Neural-network predictions for materials that may not exist (not first-principles results).

| Formula | Symmetry | System | Method | Mean κ_lat at 300 K with no phonon–isotope scattering (r2SCAN phonon BTE) [W/(m·K)] |
|---|---|---|---|---|
| PbOMo10Re2Te4S12 | P-1 | temperature: 300 | ML-r²SCAN | 1.23 |